orthorhombic BiB₃O₆ (space group Pna2₁, orthorhombic)
functional: ML-DFT-r2SCAN
electronic permittivity by r2SCAN: 3.95

Hf23N24 (space group R-3m)
functional: ML-r2SCAN+rVV10
bulk modulus: 274 GPa

cubic NaBr (100)/tetragonal SrAu₂O₄ (110) stack
functional: ML-r2SCAN+rVV10
remark: this method failed a lab check
work of separation: 0.71 J/m²

Al (111)/CaWO₄ (001)
functional: ML-r2SCAN+rVV10 with HSE06 band edges
electron barrier: 0.79 eV

rhombohedral LuAuO₂ (space group R-3m, rhombohedral)
functional: ML-DFT-HSE06
electronic permittivity: 4.88

tetragonal Tc₄AuSi (112) surface (space group P4/mmm, tetragonal)
functional: ML-DFT-PBEsol
work function: 4.82 eV

hexagonal Te₆RhAl₂ (space group P-62m, hexagonal)
functional: ML-DFT-r2SCAN
plasma frequency: 2.76 eV

rhombohedral TiVCo₂Sb₂ (space group R3m, rhombohedral)
functional: ML-DFT-r2SCAN
plasma frequency: 1.61 eV

largely disordered Pt3Sr on amorphous ZrO2
functional: ML-DFT-r2SCAN
remark: a learned potential made the glass
unrelaxed work of separation: 2.67 J/m²

triclinic Cs₂TlAl₃F₁₂ (space group P-1, triclinic)
functional: ML-DFT-r2SCAN
bulk modulus: 39.9 GPa

amorphous Si₀.₈₃Hf₀.₁₃Ti₀.₀₄O₂
functional: ML-r2SCAN+rVV10
remark: a learned potential made the glass
density: 2.98 g/cm³

cubic La₆Si₂₃ (space group Fm-3m, cubic)
functional: ML-r2SCAN, quasi-harmonic to first order
mean linear thermal expansion at 300 K by r2SCAN: 14.1 10⁻⁶/K